Values estimated by a neural network for possibly hypothetical materials

Mg4Zr8Ta9C3 [#221] by ML-DFT-r2SCAN -> optical dielectric constant (imaginary part, 633 nm) 20.6
Ge12H9NSe3S2 [#2] by ML-r2SCAN+SOC -> spin-splitting energy ΔE (VB) 0.00 meV